# A fitted model's guesses for possibly hypothetical materials (not first-principles results)

ML-r2SCAN+rVV10 run on CsSnICl2 (P4/mmm) finished: electron mass (along c) = 0.240 m_e
ML-r2SCAN+rVV10 run on NaZnAlS3 (Pmn21) finished: electron mass (along c) = 0.32 m_e
ML-DFT-r2SCAN run on La10Hf5Te4P4Se6N6 (P-1) finished: electron mass (along c) = 1.59 m_e
ML-r2SCAN+rVV10 run on BaYAgSeS2 (Cmcm) finished: electron mass (along c) = 1.38 m_e
ML-DFT-r2SCAN run on LiTiO(AsO4) (P3121) finished: electron mass (along c) = 1.98 m_e
ML-r2SCAN+rVV10 run on C17H14Cl2N2O2 (P-1) finished: electron mass (along c) = 4.8 m_e
ML-DFT-r2SCAN run on RuAsSe (P21/c) finished: electron mass (along c) = 1.17 m_e
ML-DFT-r2SCAN run on HfCd10Cu2Se5S8 (P1) finished: electron mass (along c) = 0.164 m_e
ML-r2SCAN+U run on Cs3K3UVBr12 (Pccm) finished: electron mass (along c) = 10.1 m_e
ML-DFT-r2SCAN run on FePaUO6 (P-31c) finished: electron mass (along c) = 15.8 m_e
ML-r2SCAN+rVV10 run on Ca3B2Sb9O15F9 (P-1) finished: electron mass (along c) = 1.74 m_e
ML-r2SCAN+rVV10 run on RbCeZnSe3 (Cmcm) finished: electron mass (along c) = 21.1 m_e
ML-r2SCAN+rVV10 run on Sb2S3 (Pnma) finished: electron mass (along c) = 1.02 m_e
ML-r2SCAN+rVV10 run on LuBiTe3 (R3m) finished: electron mass (along c) = 0.87 m_e
ML-DFT-r2SCAN run on HgBeS2 (Pna21) finished: electron mass (along c) = 0.28 m_e
ML-DFT-r2SCAN run on ternary skutterudite Co2Ge3Se3 finished: electron mass (along c) = 1.56 m_e